This document contains no calculations or measurements, only machine-learned estimates of what each named method would give. Some random noise has been added.

The surrogate HSE data give the incremental binding energy (separate cluster and interstitial minus the combined complex, all neutral) for a vacancy with two Zn on neighbouring lattice sites in α-Ge after capturing a single vanadium interstitial as 2.45 eV.
For polar orthorhombic hafnia-type HfO2(110) covered first with B at a dose of 2.7e14 cm^-2 and then with Bi(0001) (remark: this method failed a lab check: a work of adhesion's change between two substrates), we find the surrogate r2SCAN+rVV10 relaxed work of separation (impurity left on the energetically preferred surface) to be 0.6 J m-2.
Based on surrogate r²SCAN, the relaxed separation work (lower of the values for leaving the impurity on the film or on the substrate) for the RuAl(110)/IrO2(110) interface with Cl at 0.80 monolayer coverage (remark: not checked against measurements) is estimated at about 1.43 J m-2.
Within surrogate HSE, the binding energy (positive if they attract) (between neutral defects) for a complex of interstitial palladium and aluminum replacing germanium in zinc-blende SiGe (atomically ordered alloy) comes to 1.3 eV.
For an extra vanadium atom between lattice sites added to a monovacancy with four Te substituted in its first shell in diamond-cubic Ge (remark: all defects neutral), the incremental interstitial binding energy at the surrogate HSE level of theory is 1.1 eV.
The bulk-to-interface transfer energy (dopant energy at the best interface site minus that in the semiconductor) that surrogate r²SCAN assigns to a substitutional Be atom at the Ge(100) face beneath a layer of LaZn5 (remark: an idealized interface) is about -0.9 eV.
